Estimates, from a fitted model

"Ir$_{0.97}$Ca$_{0.16}$Te$_{1.84}$","ML-estimated elastic constant c12","54 GPa"

The ML-estimated elastic constant C12 of Tm$_2$Ti$_2$S$_7$ is close to 39 GPa.